Machine-learning estimates, not calculations

beta-gallium oxide, v(O)-Cᵢ complex
functional: surrogate HSE06
Eb (> 0 is attractive) for v(O)•• + Cᵢ• ⇌ (v(O)–Cᵢ)•••: -0.2 eV

magnesium oxide, Cᵢ-Clᵢ complex
functional: ML-HSE06
remark: shallow levels aren't counted
(0/−) defect level below the bottom of the conduction band: 2.13 eV

beta-silicon nitride, Ti(Si)-Crᵢ complex
functional: ML-HSE06
Eb (> 0 is attractive) for Ti(Si)× + Crᵢ• ⇌ (Ti(Si)–Crᵢ)•: 0.61 eV

4H-silicon carbide, P(C)-Sn(Si) complex
functional: estimated HSE06
Eb (> 0 is attractive) for P(C)• + Sn(Si)× ⇌ (P(C)–Sn(Si))•: -0.24 eV